# Predictions of a model fitted to DFT for possibly hypothetical materials (not first-principles results)

ML-r2SCAN+rVV10 run on two-layer LiPH2O2 (remark: this method failed a lab check) finished: work of separation = 0.153 J m⁻²
ML-r2SCAN+rVV10 run on bilayer RhSe (remark: this method failed a lab check) finished: work of separation = 0.541 J m⁻²
ML-r2SCAN+rVV10 run on two-layer MoCdTeO6 (remark: this method failed a lab check) finished: work of separation = 0.552 J m⁻²
ML-r2SCAN+rVV10 run on bilayer LiTe2I (remark: this method failed a lab check) finished: work of separation = 0.295 J m⁻²
ML-r2SCAN+rVV10 run on two-layer NbCoSe3 (remark: this method failed a lab check) finished: work of separation = 0.336 J m⁻²
ML-r2SCAN+rVV10 run on two-layer TaFe2Te2 (remark: this method failed a lab check) finished: work of separation = 0.370 J m⁻²
ML-r2SCAN+rVV10 run on two-layer Nb2CSe2 (remark: this method failed a lab check) finished: work of separation = 0.386 J m⁻²
ML-r2SCAN+rVV10 run on two-layer HfTeS (remark: this method failed a lab check) finished: work of separation = 0.278 J m⁻²
ML-r2SCAN+rVV10 run on two-layer Ti2MoS6 (remark: this method failed a lab check) finished: work of separation = 0.337 J m⁻²
ML-r2SCAN+rVV10 run on bilayer MoI3 (remark: this method failed a lab check) finished: work of separation = 0.214 J m⁻²
ML-r2SCAN+rVV10 run on two-layer CaAgP2Te6 (remark: this method failed a lab check) finished: work of separation = 0.299 J m⁻²
ML-r2SCAN+rVV10 run on bilayer S2TlSe3 (remark: this method failed a lab check) finished: work of separation = 0.303 J m⁻²
ML-r2SCAN+rVV10 run on bilayer HfMoSe4 (remark: this method failed a lab check) finished: work of separation = 0.331 J m⁻²
ML-r2SCAN+rVV10 run on two-layer MnTe (remark: this method failed a lab check) finished: work of separation = 0.318 J m⁻²
ML-r2SCAN+rVV10 run on bilayer ThLaTe6 (remark: this method failed a lab check) finished: work of separation = 0.364 J m⁻²
ML-r2SCAN+rVV10 run on two-layer BaCNSBr(H2O) (remark: this method failed a lab check) finished: work of separation = 0.510 J m⁻²